C32H24N2O14Rh2 (space group No. 2) by ML-HSE → predicted electronic band gap 2.84 eV
Fm-3m PtIn2(110) on R-3m B6As(10-11) by ML-r2SCAN+rVV10 with HSE06 band edges (remark: this method failed a lab check) → Schottky barrier Φn 1.79 eV